Estimates, from a fitted model

For each compound: ML-estimated band gap energy [eV]; ML-estimated Vickers hardness H_V [HV]; ML-estimated compression modulus [GPa]; ML-estimated high-frequency dielectric constant; ML-estimated rigidity modulus [gigapascals]
SrMgSnS0.2Se3.8, 2.04, 200, 33.3, 5.4, 17.3
TlSb3Ge2S8, 1.88, 110, 23.9, 8, 14.8
CaOSbSe, 1.53, 230, 46.8, 9, 21.6
H6WC2S2NO, 2.38, 190, 14.4, 3.8, 8.9
InSb0.02As0.98, 0.37, 380, 58, 12, 28.6
Lu0.58Ho0.42VO4, 3.66, 725, 140, 4.0, 54
Ge0.1Sn0.9O, 1.76, 300, 36.3, 6.2, 24.5
V0.66Mo0.34O2, 0.44, 1100, 198, 8, 86